compound; space group; system; theory; remark; (+1/0) defect level above the top of the valence band [eV]
CdTcO4Cl; C2/m, #12; F_{O}; ML-HSE06; further charges may be stable; 2.12
Sr4Nb2O9; P63/m, #176; W_{Nb}; ML-r²SCAN with HSE06 band edges; further charges may be stable; 3.98
Cu2CdGeTe3S; Cm, #8; In_{Cd}; ML-HSE06; further charges may be stable; 0.76
ScNiBi; F-43m; Sn on Bi's site; ML-HSE06; further charges may be stable; 0.01
BaTi4O9; Pmmn, #59; Nb_{Ti}; ML-HSE06; further charges may be stable; 3.91
YAlB2O6; C2/c, #15; Se_{Al}; ML-r²SCAN with HSE06 band edges; further charges may be stable; 4.05
BiIrS; P213; P on S's site; ML-HSE06; further charges may be stable; 0.22
ordered Hf0.875Zr0.125O2; P1, #1; Nb_{Zr}; ML-r²SCAN with HSE06 band edges; further charges may be stable; 3.67
Zn(N3)2; P21/c, #14; Si_{N}; ML-HSE06; further charges may be stable; 1.77
RuMo2Se4; P-1; interstitial H; ML-DD-RSH-CAM; further charges may be stable; 0.81
CsAs2Se3; Pnma; H on Se's site; ML-r²SCAN+rVV10 with HSE06 band edges; further charges may be stable; 1.08
AlAs; P63mc; As on Al's site; ML-r²SCAN+rVV10 with HSE06 band edges; further charges may be stable; 0.93
Cs4FeGa3S8; P21/c; Sr on Cs's site; ML-HSE06; further charges may be stable; 2.28
Zn4P6N12S; I-43m, #217; Mn_{Zn}; ML-HSE06; further charges may be stable; 0.67
InPO4·H2O; P-1, #2; S_{P}; ML-HSE06; further charges may be stable; 4.86
SrNb2O6; P21/c; W on Nb's site; ML-r²SCAN with HSE06 band edges; further charges may be stable; 3.96
RbLiBiF6; P-31c, #163; Bi_{i}; ML-HSE06; further charges may be stable; 2.19
Mg3MoN4; Pmn21, #31; H_{i}; ML-DD-RSH-CAM; further charges may be stable; 3.43
Cs2Ni3S4; P63/mmc, #194; H_{i}; ML-HSE06; further charges may be stable; 0.72
half-Heusler ZrCoBi; -; H_{i}; ML-DD-RSH-CAM; further charges may be stable; 1.14
C5H5AgClN3O3; P21212, #18; F_{O}; ML-HSE06; further charges may be stable; 0.34
YZn3N3; P63/mmc, #194; O_{N}; ML-r²SCAN with HSE06 band edges; further charges may be stable; 1.85
BeS; P63mc; In on Be's site; ML-HSE06; further charges may be stable; 3.71
ZrGeTe4; Cmc21, #36; Br_{Te}; ML-HSE06; further charges may be stable; 0.73
YAgMgF6; P42nm, #102; Ca_{Y}; ML-HSE06; further charges may be stable; 0.22
thoreaulite (SnTa2O6); -; W_{Ta}; ML-r²SCAN with HSE06 band edges; further charges may be stable; 1.86
KDyS2; R-3m, #166; I_{S}; ML-HSE06; "further charges may be stable; 4f levels left out"; 3.16
Cu2SiSe3; Cc; Fe on Cu's site; ML-r²SCAN with HSE06 band edges; further charges may be stable; 0.85
Sr2ZrTiO6; Fm-3m, #225; H_{i}; ML-r²SCAN with HSE06 band edges; further charges may be stable; 3.81
TlPbRhF6; P-31c; F vacancy; ML-r²SCAN+rVV10 with HSE06 band edges; further charges may be stable; 1.19
Ba6SrZr(BO3)6; R-3, #148; Si_{B}; ML-r²SCAN with HSE06 band edges; further charges may be stable; 4.30
Zn3Ti2O7; Cmc21, #36; V_{O}; ML-r²SCAN with HSE06 band edges; further charges may be stable; 3.59